Output of a DFT surrogate (not calculations).

We ran ML-r²SCAN, quasi-harmonic to first order on Cu3 Ni3 Ta2 [Imm2, No. 44] and found that its mean linear thermal expansion at 300 K by r2SCAN is 9.7 10⁻⁶/K. When Cu1 O4 Pt1 [Fdd2, No. 43] is calculated with ML-hybrid DFT (HSE06), the estimated band gap is 0.07 eV. We ran ML-DFT (r2SCAN) on a neutral vacancy on the Ge sublattice in Ga4 Ge2 N3 [P63/mmc, No. 194] (Ge-rich) and found that its defect formation energy is 0.48 eV. We ran an ML model of a dielectric-dependent hybrid with spin–orbit coupling on the SrSnO3/SrHfO3 heterojunction, coherently strained to (001)-oriented Ba0.5Pb0.5TiO3 (remark: this method failed a lab check) and found that its hole barrier from the first layer into the second is -0.26 eV. When Al(001) on Pb-ended PbTiO3(100) (tetragonal perovskite structure) is calculated with ML-r²SCAN+rVV10 (remark: this method failed a lab check), the work of separation is 0.72 J/m². We ran ML-hybrid DFT (HSE06) on O2 Rb1 Y2 [I4/mmm, No. 139] and found that its estimated band gap is 0.00 eV. We ran ML-r²SCAN+rVV10 on As2TeSe2 [R-3m] and found that its estimated band gap is 0.61 eV. We ran ML-DFT (r2SCAN) on Ag3 Ca4 Pd1 [Pmm2, No. 25] and found that its plasma frequency is 4.46 eV. When a (1 1 0)-oriented surface of Cu6 Ge3 Ru9 Sn2 [Pm-3n, No. 223] is calculated with ML-DFT (r2SCAN), the work function is 4.68 eV. We ran ML-DFT (r2SCAN) on Ca4 O9 Ta2 [P-3c1, No. 165] and found that its estimated band gap is 5.14 eV. We ran ML-hybrid DFT (HSE06) on a-Ga14Ge12Si24S50 (remark: a learned potential made the glass) and found that its estimated gap without tail states is 2.36 eV. We ran ML-r²SCAN with hybrid band edges on the a-Sr0.8In0.2O1.1/GaN insulator-semiconductor interface (remark: a learned potential made the glass; this method failed a lab check) and found that its electron barrier is 0.47 eV. We ran ML-r²SCAN with HSE06 band edges on AuGa in contact with 6H-SiC(0001) (remark: this method failed a lab check) and found that its electron barrier is 1.25 eV. We ran ML-r²SCAN+U on a neutral vacancy on the Np sublattice in Cu1 Np1 O4 [P21/c, No. 14] (Np-rich) and found that its defect formation energy is 13.34 eV. We ran ML-DFT (r2SCAN) on Zr2PdAl3 [R-3m] and found that its shear modulus is 87 GPa. We ran ML-r²SCAN+rVV10 on C2/c LaNbO4(22-1) on P42/mnm CoGa3(111) (remark: this method failed a lab check) and found that its work of separation is 1.18 J/m². When amorphous Nb75Ga25 oxide is calculated with ML-r²SCAN+rVV10 (remark: a learned potential made the glass), the Young's modulus is 68 GPa. We ran ML-RPBE on a (1 1 0)-oriented surface of Mn1 Mo3 [Fm-3m, No. 225] and found that its adsorption energy of O by RPBE is -1.56 eV. We ran an ML model of the study of a defect (r²SCAN+rVV10, against HSE06's band edges, with one trapped carrier's self-interaction removed) on a Ti substitutional on Nb in Ag2 K1 Nb1 Se4 [Ama2, No. 40] (remark: further charges may be stable) and found that its defect's formation energy in mid-gap, under the growth that favours it is -0.03 eV. When Rh(001) on TiC(001) (rock salt structure) is calculated with ML-r²SCAN+rVV10 (remark: this method failed a lab check), the work of separation is 3.97 J/m². When the (1-11) surface of Sr5Ge5O13 [P-1] is calculated with ML-DFT (r2SCAN), the surface energy is 0.77 J/m². We ran ML-r²SCAN+rVV10 on a (10-10)-oriented surface of Ba1 Te1 [P63/mmc, No. 194] and found that its ionization potential is 4.47 eV. When amorphous Ti71Ta21La8 oxide is calculated with ML-DFT (r2SCAN) (remark: a learned potential made the glass), the static dielectric constant is 28.1. We ran ML-DFT-PBEsol on Ag1 Ca1 Cu4 [Cmmm, No. 65] and found that its shear modulus is 41.5 GPa. We ran ML-DFT (r2SCAN) on Hf3 N6 W1 [Ibca, No. 73] (remark: without LO-TO splitting) and found that its top optical phonon is 843 cm⁻¹. When a (0 0 1)-oriented surface of Tc1 Ti3 Zn2 [P4/mmm, No. 123] is calculated with ML-RPBE, the adsorption energy of CO by RPBE is -2.96 eV. We ran ML-r²SCAN with HSE06's shift on amorphous 91GeO2·9CaO (remark: a learned potential made the glass; this method failed a lab check) and found that its estimated Tauc gap is 4.56 eV. We ran ML-r²SCAN with HSE06 band edges on a Mg substitutional on Na in Na1 O3 P1 [P-1, No. 2] (growth conditions giving the lowest defect formation energy) (remark: further charges may be stable) and found that its formation energy with Fermi level in mid gap is 0.52 eV. When a (1 0 0)-oriented surface of Fe4 Pd1 Ti1 [F-43m, No. 216] is calculated with ML-DFT-PBEsol, the work function is 4.38 eV. When amorphous Si0.8Tm0.2O1.9 on GaN is calculated with ML-r²SCAN with hybrid band edges (remark: a learned potential made the glass; this method failed a lab check; 4f levels left out), the electron barrier is 3.56 eV. We ran ML-DFT (r2SCAN) on a (1 3 1)-oriented surface of B2 La2 O7 Sr1 [Cmcm, No. 63] and found that its ionization potential is 5.23 eV. When TaN(11-20) (P-62m) on SiO2(110) (I-42d) is calculated with ML-r²SCAN+rVV10 (remark: this method failed a lab check), the work of separation is 1.76 J/m².